Approximate values from a learned model for materials that may not exist (not simulated directly)

Sr3Se2S (P-3m1) by ML-HSE → estimated band gap 3.09 eV
Pr6N3S4Cl (Pnma) by ML-HSE (remark: 4f levels left out) → estimated band gap 2.05 eV
V15SbP64 (C2) by ML-HSE → estimated band gap 0.56 eV
Sr20Sc4Fe3Ir6O40 (I4/mmm) by ML-HSE → estimated band gap 0.40 eV